Surrogate-model predictions

* HfO2 [Pca21], Al on Hf's site next to Sr on Hf's site: ML-predicted HSE06 binding energy (positive if they attract) (Al_Hf(0) + Sr_Hf(0) → Al_Hf–Sr_Hf(0)) 1.45 eV
* wurtzite GaN, nearest-neighbor Hf_Ga–In_Ga pair: ML-estimated HSE06 binding energy (positive if they attract) (Hf_Ga(+1) + In_Ga(0) → Hf_Ga–In_Ga(+1)) 0.02 eV